Machine-learning estimates, not calculations

film of hexagonal Zr5Si3(10-10) on tetragonal Nb3B2(110) by estimated r2SCAN+rVV10 => work of separation (WoS) 4.95 J/m^2